Surrogate-model predictions for materials that may not exist (not first-principles results)

Within ML-RPBE, a (001)-oriented LaYS3 surface in No. 11 is found to have an energy of sulfur adsorption with the revised Perdew–Burke–Ernzerhof (RPBE) functional of 0.21 eV. amorphous Si–Hf–Y–O (13.2 at.% Si, 12.9 at.% Hf, 8.7 at.% Y and 65.2 at.% O) was studied in ML-r2SCAN with HSE06's shift (remark: a learned potential made the glass; this method failed a lab check), where its estimated band gap energy by the Tauc method equals 5.96 eV. Within ML-r2SCAN and r2SCAN+rVV10, ordered CdTe0.5Se0.5 in No. 122 is found to have a clamped-ion dielectric permittivity ε(∞) of 7.10. The (100) surface of Ga2SiO4 in Pnma (from the bulk band edges) was studied in ML-HSE06, where its ionization potential equals 6.85 eV. Within ML-r2SCAN+U, Li2CaGd2MgF12 in No. 14 (absolute temperature 300 K) is found to have a lattice contribution to thermal conductivity in the isotopically pure limit of 2.33 W m⁻¹ K⁻¹. Within ML-r2SCAN, Sr2IrPd3Ge4 in No. 115 is found to have a plasma energy of 4.40 eV. Within ML-r2SCAN, the (001) surface of ZnSc6Se5 in C2/m is found to have a specific surface energy of 0.96 J m-2. Within ML-r2SCAN+rVV10 with HSE06 band edges, cubic SrF2(111)/cubic BeS(110), fit 2 is found to have a VBM of SrF2 relative to BeS of -4.09 eV. Within ML-r2SCAN, a (010)-oriented Yb4S3 surface in No. 65 is found to have a workfunction of 2.44 eV. a film of tetragonal Ba2PbO4(001) on cubic ZrRu(100) was studied in ML-r2SCAN+rVV10 (remark: this method failed a lab check), where its work per unit area to separate the interface into two free surfaces equals 3.37 J m-2. Within ML-r2SCAN, a (001)-oriented CaPd2Ga2 surface in No. 129 is found to have a workfunction of 2.91 eV. amorphous Al–Mg–O (33 at.% Al, 8.8 at.% Mg and 58.2 at.% O) was studied in ML-r2SCAN (remark: a learned potential made the glass), where its estimated band gap (tail states included) equals 3.90 eV. Within ML-HSE06, ordered Cs0.5K0.5NH2 in No. 9 is found to have an estimated bandgap energy of 3.26 eV. Within ML-vdW-DF-cx, MnCu3Si8P12 in No. 1 is found to have an estimated bandgap energy of 0.00 eV. Within ML-r2SCAN+rVV10 with HSE06 band edges, F-43m GaP(100) on P21/c Ag2SiS3(10-1) is found to have a VBM of GaP relative to Ag2SiS3 of 0.80 eV. rutile-type IrO2(110) on tetragonal CdAs2(100) was studied in ML-r2SCAN+rVV10 with HSE06 band edges (remark: this method failed a lab check), where its n-SBH equals 0.31 eV.